{"formula": "amorphous Ta12.2Zr11.2Lu4.5Hf4.2O67.9", "xc": "ML-r²SCAN", "remark": "a learned potential made the glass", "static dielectric constant": 19.8}